Surrogate-model predictions

ML-estimated r²SCAN+rVV10 predicts that a film of titanium dioxide (100) (P42/mnm) on trigonal selenium(10-10) has a work of separation of 0.22 J/m².

ML-estimated r²SCAN+rVV10 gives a film of hexagonal nickel nitride (10-11) on hexagonal LiPd(0001) a work of separation of 3.03 J/m².

ML-estimated r²SCAN+rVV10 gives a film of tetragonal indium(001) on cubic silicon(100) (remark: this method failed a lab check: work of separation) a work of separation of 1.5 J/m².

ML-estimated r²SCAN+rVV10 predicts that vanadium(110) on sodium chloride (110) (rock salt type) (remark: this method failed a lab check: a work of adhesion's change between two substrates) has a work of separation of 0.76 J/m².